Surrogate-model predictions (not calculations)

glassy Si–Sr–O–N (33.8 at.% Si, 1.4 at.% Sr, 56.4 at.% O and 8.4 at.% N) was studied in ML-hybrid DFT (HSE06) (remark: a learned potential made the glass), where its predicted gap with tail states equals 4.88 eV.